Machine-learning estimates, not calculations

1. MoP2 (010)/HfB2 (10-11): ML-predicted r²SCAN+rVV10 work of separation 2.12 J/m²
2. Pca21 CoAsS(010) on Cmcm La3TaO7(100): ML-predicted r²SCAN+rVV10 work of separation 0.67 J/m²
3. CrB (021)/FeAl3Si2 (110): ML-predicted r²SCAN+rVV10 work of separation 4.66 J/m²
4. HfSiO4 (100)/Ca3SiO (110): ML-predicted r²SCAN+rVV10 work of separation 1.09 J/m²
5. AlGaAs2 (100) [zincblende (110)]/Ba2SnO4 (001): ML-predicted r²SCAN+rVV10 work of separation 0.73 J/m²
6. MoSi2 (101)/RbCl (100): ML-predicted r²SCAN+rVV10 (remark: this method failed a lab check: work of separation) work of separation 0.36 J/m²
7. Cr3C2 (001)/SnSe (010) (Cmcm): ML-predicted r²SCAN+rVV10 (remark: this method failed a lab check: work of separation) work of separation 1.91 J/m²
8. Li3Sb (111)/tetragonal BaTiO3 (210): ML-predicted r²SCAN+rVV10 work of separation 1.51 J/m²
9. KAlF4 (102)/orthorhombic BiVO4 (001): ML-predicted r²SCAN+rVV10 work of separation 0.46 J/m²
10. Cu6Sn5 (001)/YCo5 (11-21): ML-predicted r²SCAN+rVV10 work of separation 3.1 J/m²
11. P63/mmc Hf(0001) on P4/nmm SrTiN2(001): ML-predicted r²SCAN+rVV10 (remark: this method failed a lab check: work of separation) work of separation 1.61 J/m²
12. CoPt (100)/Ga2S3 (010): ML-predicted r²SCAN+rVV10 (remark: this method failed a lab check: work of separation) work of separation 1.15 J/m²
13. CaAg (111)/Ba2PCl (01-12): ML-predicted r²SCAN+rVV10 (remark: this method failed a lab check: work of separation) work of separation 0.64 J/m²
14. Fm-3m RbI(110) on Fm-3m Cs2SnCl6(110): ML-predicted r²SCAN+rVV10 work of separation 0.27 J/m²
15. TiAl (101)/molybdenum disilicide-type WSi2 (001) interface: ML-predicted r²SCAN+rVV10 (remark: this method has passed no lab check, and failed one on pairs that react) work of separation 3.61 J/m²
16. Im-3m V(100) on I4/mcm Ta2B(101): ML-predicted r²SCAN+rVV10 work of separation 5.26 J/m²